Estimates for ideal, clean interfaces

We ran ML-predicted r2SCAN+rVV10 on C2/m TaSb2(10-1) on Pmn21 Cu2ZnSiS4(010) (remark: this method failed a lab check: work of separation) and found that its work of separation is 0.36 J/m².

We ran ML-predicted r2SCAN+rVV10 on Ag2BaSnSe4(010) (I222) grown on Ba2PCl(0001) (R-3m) and found that its work of separation is 0.61 J/m².

We ran ML-predicted r2SCAN+rVV10 on Pnma SrNbO3(010) on Pnma Ru2Si(001) and found that its work of separation is 2.79 J/m².

We ran ML-predicted r2SCAN+rVV10 on Y3TaO7(110) (C222_1) grown on AgScSe2(0001) (P-3m1) and found that its work of separation is 1 J/m².

When RuO2(110) (P4_2/mnm) grown on HgIn(10-14) (R-3m) is calculated with ML-predicted r2SCAN+rVV10, the work of separation is 1.62 J/m².

When LiPd(10-11) (P-6m2) grown on Al4C3(0001) (R-3m) is calculated with ML-predicted r2SCAN+rVV10 (remark: this method failed a lab check: work of separation), the work of separation is 1.57 J/m².

We ran ML-predicted r2SCAN+rVV10 on TiAl3(001) (I4/mmm) grown on NbAu2(10-10) (P6/mmm) and found that its work of separation is 4.29 J/m².

We ran ML-predicted r2SCAN+rVV10 on Cu2GeTe3(121) (Imm2) grown on Mo5Si3(101) (I4/mcm) and found that its work of separation is 2.62 J/m².

We ran ML-predicted r2SCAN+rVV10 on P4/nmm TaMoN(001) on P63/mmc BaAgP(10-10) (remark: this method failed a lab check: work of separation) and found that its work of separation is 0.77 J/m².

We ran ML-predicted r2SCAN+rVV10 on Sr2TiO4(001) (I4/mmm) grown on TiO2(110) (P4_2/mnm) and found that its work of separation is 0.61 J/m².

We ran ML-predicted r2SCAN+rVV10 on AcOCl(001) (P4/nmm) grown on MgRh2O4(100) (Fd-3m) and found that its work of separation is 1.65 J/m².

We ran ML-predicted r2SCAN+rVV10 on Cu3TaTe4(110) (P-43m) grown on CuAlTe2(110) (I-42d) and found that its work of separation is 0.57 J/m².